Surrogate-model predictions

Formula  Symmetry  Case  Method  Remark  Result
bulk 2H-WS2  -  interstitial H as a nearest neighbour of Mg occupying one W site  ML-estimated HSE06  shallow levels aren't counted  transition level above valence band (-1/-2) 0.59 eV
α-quartz SiO2  P3221  single Re atom replacing Si next to C on the Si sublattice  ML-predicted HSE06  shallow levels aren't counted  +2/+1 charge-state transition energy above the VBM 1.74 eV
ZrSiO4  I41/amd  Cd_Zr substitutional defect in the first coordination shell of the Sn_Zr substitutional defect  estimated HSE06  shallow levels aren't counted  +1/0 charge-state transition energy above the VBM 0.23 eV
cubic BN  -  F at a N site next to a La_B substitution  ML-estimated HSE06  shallow levels aren't counted  location of ε(0/-1) above the valence band edge 5.2 eV
wurtzite ZnO  P63mc  Cd-on-Zn substitution immediately neighbouring the C interstitial  surrogate HSE06  shallow levels aren't counted  +1/0 charge-state transition energy above the VBM 1.82 eV
4H-SiC  -  complex of a Te_C substitution and Ti on the Si site  ML-estimated HSE06  shallow levels aren't counted  transition level for +2/+1 relative to the VBM 1.91 eV
monoclinic HfO2  -  Cu on Hf's site next to Sn on Hf's site  ML-predicted HSE06  shallow levels aren't counted  thermodynamic charge transition level (-3/-5) from the valence band 4.99 eV
Hf0.5Zr0.5O2 in hafnia's polar orthorhombic form, with Hf and Zr in alternate (001) planes  -  Se on O's site next to Si on Hf's site  surrogate HSE06  shallow levels aren't counted  +6/+4 charge-state transition energy above the VBM 0.85 eV
hexagonal La2O3  P-3m1, No. 164  C on the O site neighboring an interstitial vanadium atom  ML-estimated DFT-HSE06  shallow levels aren't counted  charge-state transition level (+2/+1) referenced to the VBM 2.8 eV
w-AlN  -  Co interstitial beside Ta on the Al site  ML-predicted HSE06  shallow levels aren't counted  transition level for -1/-2 relative to the VBM 5.57 eV
beta-Ga2O3  -  nearest-neighbor pair of a Co atom at an interstitial site and Ca on the Ga site  ML-HSE06  shallow levels aren't counted  energy of the +1/0 transition above the valence band top 2.93 eV
litharge-type SnO  -  In on Sn's site next to Sc on Sn's site  ML-predicted HSE06  shallow levels aren't counted  transition level above valence band (0/-2) 0.51 eV